Surrogate-model predictions for real and hypothetical materials.

Calculations on the Al0.5625Ga0.4375As0.0625P0.9375/Mg0.875Hg0.125S heterojunction (substrate: GaAs(110)) with ML-HSE06 with spin–orbit coupling (remark: this method failed a lab check) yield a VBO (first layer relative to the second layer) of 1.61 eV.
Calculations on the Ga0.75In0.25N/Ga0.0625Al0.9375N heterojunction (substrate: GaN(0001)) with ML-HSE06 with spin–orbit coupling (remark: this method failed a lab check) yield a VBO (first layer relative to the second layer) of 0.80 eV.
Calculations on the In0.9375Ga0.0625As0.375P0.625/AlSb0.4375As0.5625 heterojunction (substrate: InP(001)) with ML-HSE06 with spin–orbit coupling (remark: this method failed a lab check) yield a VBO (first layer relative to the second layer) of -0.16 eV.
Calculations on the GaSb0.5As0.5/ZnTe0.25Se0.75 heterojunction (substrate: GaAs(001)) with ML-HSE06 with spin–orbit coupling (remark: this method failed a lab check) yield a VBO (first layer relative to the second layer) of 1.09 eV.